1. ML PtTe2/Re(0001) interface: ML-r²SCAN+rVV10 with HSE06 band edges (remark: this method failed a lab check) n-type barrier height 0.92 eV
2. ML WSe2/Sb(0001) interface: ML-r²SCAN+rVV10 with HSE06 band edges (remark: this method failed a lab check) n-type barrier height 0.60 eV
3. ML WS2/TaC(100) interface: ML-r²SCAN+rVV10 with HSE06 band edges (remark: this method failed a lab check) n-type barrier height 0.22 eV
4. ML SnS/Ti(0001) interface: ML-r²SCAN+rVV10 with HSE06 band edges (remark: this method failed a lab check) n-type barrier height 1.06 eV
5. ML α-In2Se3 (octahedral In down)/AuAl2(111) interface: ML-r²SCAN+rVV10 with HSE06 band edges (remark: this method failed a lab check) n-type barrier height -0.44 eV
6. ML GaSe/TiN(100) interface: ML-r²SCAN+rVV10 with HSE06 band edges (remark: this method failed a lab check) n-type barrier height 0.26 eV
7. ML GaS/Pb(100) interface: ML-r²SCAN+rVV10 with HSE06 band edges (remark: this method failed a lab check) n-type barrier height 0.48 eV
8. ML PtTe2/Hf(0001) interface: ML-r²SCAN+rVV10 with HSE06 band edges (remark: this method failed a lab check) n-type barrier height 1.01 eV
9. ML SnO/Hf(0001) interface: ML-r²SCAN+rVV10 with HSE06 band edges (remark: this method failed a lab check) n-type barrier height 1.60 eV
10. ML HfSe2/Ir(111) interface: ML-r²SCAN+rVV10 with HSE06 band edges (remark: this method failed a lab check) n-type barrier height 0.43 eV
11. ML TiS3/TiN(110) interface: ML-r²SCAN+rVV10 with HSE06 band edges (remark: this method failed a lab check) n-type barrier height 0.16 eV
12. ML MoS2/V(110) interface: ML-r²SCAN+rVV10 with HSE06 band edges (remark: this method failed a lab check) n-type barrier height 0.90 eV
13. ML MoS2/HfSiS interface: ML-r²SCAN+rVV10 with HSE06 band edges (remark: this method failed a lab check) n-type barrier height 0.66 eV
14. monolayer HfS2 on Rh(110): ML-r²SCAN+rVV10 with HSE06 band edges (remark: this method failed a lab check) n-type barrier height 0.57 eV
15. ML BiOCl/Ti2CCl2 interface: ML-r²SCAN+rVV10 with HSE06 band edges (remark: this method failed a lab check) n-type barrier height 0.04 eV
16. ML PbI2/Bi(01-12) interface: ML-r²SCAN+rVV10 with HSE06 band edges (remark: this method failed a lab check) n-type barrier height -0.09 eV
17. monolayer MoTe2 on NiSi2(111): ML-r²SCAN+rVV10 with HSE06 band edges (remark: this method failed a lab check) n-type barrier height 0.61 eV
18. ML Bi2Se3/NbN(100) interface: ML-r²SCAN+rVV10 with HSE06 band edges (remark: this method failed a lab check) n-type barrier height -0.86 eV
19. monolayer ZrS3 on Ru(0001): ML-r²SCAN+rVV10 with HSE06 band edges (remark: this method failed a lab check) n-type barrier height 0.19 eV
20. ML SnSe2/In(101) interface: ML-r²SCAN+rVV10 with HSE06 band edges (remark: this method failed a lab check) n-type barrier height 0.03 eV
21. monolayer MoSi2N4 on Sn(100): ML-r²SCAN+rVV10 with HSE06 band edges (remark: this method failed a lab check) n-type barrier height 0.44 eV
22. ML phosphorene/Cd(0001) interface: ML-r²SCAN+rVV10 with HSE06 band edges (remark: this method failed a lab check) n-type barrier height 0.28 eV
23. ML arsenene/Tl(10-10) interface: ML-r²SCAN+rVV10 with HSE06 band edges (remark: this method failed a lab check) n-type barrier height 0.52 eV
24. ML WSe2/NiSi2(110) interface: ML-r²SCAN+rVV10 with HSE06 band edges (remark: this method failed a lab check) n-type barrier height 1.22 eV
25. ML PbI2/NbN(100) interface: ML-r²SCAN+rVV10 with HSE06 band edges (remark: this method failed a lab check) n-type barrier height 0.09 eV
26. ML PtS2/TaS2 interface: ML-r²SCAN+rVV10 with HSE06 band edges (remark: this method failed a lab check) n-type barrier height 1.71 eV
27. ML SnS2/Zn(10-10) interface: ML-r²SCAN+rVV10 with HSE06 band edges (remark: this method failed a lab check) n-type barrier height 0.18 eV
28. ML MoSSe (Se side down)/Ta2Se interface: ML-r²SCAN+rVV10 with HSE06 band edges (remark: this method failed a lab check) n-type barrier height 0.41 eV
29. ML MoTe2/NbS2 interface: ML-r²SCAN+rVV10 with HSE06 band edges (remark: this method failed a lab check) n-type barrier height 1.41 eV
30. monolayer GeSe on ZrC(100): ML-r²SCAN+rVV10 with HSE06 band edges (remark: this method failed a lab check) n-type barrier height 1.08 eV
31. ML ZrNCl/Co(0001) interface: ML-r²SCAN+rVV10 with HSE06 band edges (remark: this method failed a lab check) n-type barrier height 0.24 eV
32. monolayer BiOI on Sn(100): ML-r²SCAN+rVV10 with HSE06 band edges (remark: this method failed a lab check) n-type barrier height -0.34 eV